{"compound": "Ag8La3O24Sn4Ta9", "space_group": "P3", "method": "ML-HSE06", "estimated band gap [eV]": 0.00}
{"compound": "Ge3Na4O12Zr2", "space_group": "R3m", "method": "ML-r2SCAN", "rigidity modulus [GPa]": 54}
{"compound": "CaCu4Sn2", "space_group": "I4/mcm", "method": "ML-r2SCAN", "rigidity modulus [GPa]": 34.1}
{"compound": "Y2LuO2", "space_group": "I4/mmm", "system": "(102) surface", "method": "ML-r2SCAN", "workfunction [eV]": 2.92}
{"compound": "Ga3LiP2Se2", "space_group": "Fmm2", "system": "phosphorus vacancy hopping, ion charge: 1, path: the easiest", "method": "ML-r2SCAN on a learned potential's paths", "migration energy barrier [eV]": 1.40}
{"compound": "AlSb/Zn0.5Cd0.5Se0.6875Te0.3125 on InSb(110)", "method": "ML-HSE06 + spin-orbit coupling", "remark": "this method failed a lab check", "band offset VBM(first layer) − VBM(second layer) [eV]": 0.58}
{"compound": "LaSnZr2", "space_group": "P42/n", "method": "ML-r2SCAN", "incompressibility [GPa]": 69}
{"compound": "FrO12VW3", "space_group": "R-3", "method": "ML-HSE06", "estimated band gap [eV]": 3.10}
{"compound": "MgCO3 (magnesium carbonate)", "space_group": "P6322", "system": "nitrogen substituting for oxygen (N(O))", "method": "ML-DD-RSH-CAM", "remark": "further charges may be stable", "(0/1−) level relative to the valence band maximum [eV]": 5.31}
{"compound": "CdS0.4375Se0.5625/In0.9375Al0.0625As0.3125P0.6875 on InP(001)", "method": "ML-HSE06 + spin-orbit coupling", "remark": "this method failed a lab check", "band offset CBM(second layer) − CBM(first layer) [eV]": 0.23}
{"compound": "Al2O3-SiO2-Y2O3 glass (34.7 mol% SiO2 and 8.3 mol% Y2O3, balance Al2O3)", "method": "ML-r2SCAN+rVV10", "remark": "a learned potential made the glass", "E [GPa]": 125}
{"compound": "In4Mg3Rh", "space_group": "I4/mmm", "method": "ML-r2SCAN", "incompressibility [GPa]": 63}
{"compound": "Ag5AsIn2O2S10Sb4", "space_group": "I-4m2", "system": "(100) slab, from the bulk band edges", "method": "ML-HSE06", "valence band maximum below the vacuum level [eV]": 5.56}
{"compound": "LaPd2Zn6Au4", "space_group": "Immm", "system": "(001) surface", "method": "ML-RPBE", "CO adsorption energy using the revised PBE functional of Hammer, Hansen and Nørskov [eV]": -0.50}
{"compound": "C6H12Pu2N4NiO2", "space_group": "P21/c", "method": "ML-r2SCAN+rVV10", "effective hole mass [m₀]": 20.9}
{"compound": "Mg0.55Ga0.34Sc0.11OxNy glass (N/(N+O) = 0.37)", "method": "ML-r2SCAN", "remark": "a learned potential made the glass", "estimated bandgap with tail states [eV]": 2.39}
{"compound": "Be2Ga3Hg8Li3S16", "space_group": "P-1", "method": "ML-r2SCAN and r2SCAN+rVV10", "high-frequency dielectric constant ε_∞": 6.40}
{"compound": "As3Bi3PdSbTb", "space_group": "P4mm", "method": "ML-r2SCAN", "incompressibility [GPa]": 66}
{"compound": "single-layer MoS2 in contact with TaN (100)", "method": "ML-r2SCAN+rVV10", "rigid work of separation [J m⁻²]": 1.63}
{"compound": "GeIn2Na2S6", "space_group": "Cc", "system": "(130) slab", "method": "ML-r2SCAN", "valence band maximum below the vacuum level [eV]": 5.65}
{"compound": "CaGaSe4Y4", "space_group": "I4/m", "system": "(100) slab", "method": "ML-RPBE", "E_ads(N) from RPBE [eV]": -0.50}
{"compound": "Li7N12Ti4", "space_group": "Imm2", "method": "ML-PBEsol", "estimated band gap [eV]": 0.00}
{"compound": "Ga5Sc6Zn", "space_group": "Cmmm", "method": "ML-r2SCAN", "heat of formation [eV atom⁻¹]": -0.61}
{"compound": "Cu3Hf", "space_group": "Pm-3m", "system": "(111) slab", "method": "an ML model of the study of adsorption in HSE06+D4 (starting from r2SCAN's structures)", "adsorption energy of hydrogen from HSE06 with the D4 dispersion correction [eV]": -0.84}
{"compound": "Ag2Se4SiZn", "space_group": "I-4", "method": "ML-r2SCAN", "m_e* [m₀]": 0.150}
{"compound": "Ga3IrPdRh3", "space_group": "Immm", "method": "ML-r2SCAN", "estimated band gap [eV]": 0.00}
{"compound": "C16H18O8Zn", "space_group": "C2", "method": "ML-r2SCAN+rVV10", "effective hole mass [m₀]": 8.5}
{"compound": "V on SiGe(001)", "method": "ML-r2SCAN", "interfacial energy [J m⁻²]": 0.22}
{"compound": "CsYSe2", "space_group": "P63/mmc", "system": "(20-23) surface", "method": "ML-r2SCAN+rVV10", "surface formation energy [J m⁻²]": 0.54}
{"compound": "BiCuInPb2S6Tl", "space_group": "P21/c", "method": "ML-r2SCAN", "remark": "without LO-TO splitting", "top zone-centre optical mode [1/cm]": 289}
{"compound": "CoCS3·5H2O", "space_group": "P-1", "method": "ML-r2SCAN+rVV10", "incompressibility [GPa]": 20.4}
{"compound": "Br4CeO12", "space_group": "P42/n", "method": "ML-r2SCAN+rVV10", "effective hole mass [m₀]": 7.5}